Estimates, from a fitted model

compound | ML-estimated bulk modulus K [gigapascals]
ZrC3: 160
Sm0.92Sb1.08Te3: 40
BaBO2I: 33
ZnHoO3: 160
WZn3: 140
BiNiBrO2: 54
LiAsCl4: 11
Ca2NbK3O6 (#12): 74
SB6: 180
ErHg2SbO6 (#148): 140
Ni4Sb6.39Sn5.61: 90
CCaS3: 37
GaBMo: 220
CeRbF4: 52
NiEuB3: 130
MoCa3I3Cl8: 15
ZrSb: 100
Ca3Cr2(CeO4)3: 130
Ta0.04W0.96B (#63): 370
Pt2TiAs2O11: 80
NiBa2SeO6 (#166): 90
Ga3Mo2: 160
Nb0.4Mo0.6: 230
ordered Cd0.5Zn0.5: 52